## NbSF3 (P-1)
ML-r2SCAN+rVV10 results
effective mass of electrons: 5.7 mₑ